Predictions of a model fitted to DFT for possibly hypothetical materials (not first-principles results):

According to ML-r²SCAN with hybrid band edges, Sc0.8Zr0.2O1.6/Si (remark: a learned potential made the glass; this method failed a lab check) has an electron barrier of 1.47 eV.